Estimates, from a fitted model

ML-estimated band gap [eV]:
Si0.026Ge0.937Ga0.029Sn0.008 is 0.65
SnCs2HBr2F3 is 4.08
LiPbBr3 is 3.19
NaMgP0.3As0.7 is 1.40
Zn0.85Ga0.15P0.05S0.95 is 3.15
WO1.97S0.03 is 1.06
LaScSe3 is 1.33
Ge0.69Zn0.31S is 2.01
Na6ZnSe3.85S0.15 is 2.90
CsK8(Al7O12)3 is 6.42
Cs4EuS3 (cesium europium sulfide) is 2.18
Nb2V2CuS11 is 0.74
MgY2S4 is 3.31
CuH4Br2O8 is 2.99
Ba0.92Yb0.08Si2 is 0.92
SrMgO2 (strontium magnesium oxide) is 5.78
Bi2GaSe2BrCl4 is 1.86
MgAg2GeTe4 is 1.06
TbBaClO2 is 5.15
Gd0.75Tb0.25PS4 is 3.12
Cr2Fe0.1Ni0.9S4 (chromium iron nickel sulfide) is 0.73
RbAlSe2 is 3.53
Ga2S1.94O0.06Te is 2.49
OsSb0.6Te1.4 is 0.31
Pb0.5Bi0.5Te0.6Se0.35S0.05 is 0.17
CsTi0.8Mo1.2S6 (cesium titanium molybdenum sulfide) is 1.37
Sb0.4Pr0.6SeI is 1.51
Ca3O4 (calcium oxide) is 4.73
Pb2.95Sn0.05As2S8 (P213) is 1.79
Cu0.1K0.9In5S8 (copper potassium indium sulfide) is 2.09
La3Zr1.98Fe0.02N6 (lanthanum zirconium iron nitride) (I4/mmm) is 1.56
Cd3AsCl2.9Br0.1 is 2.48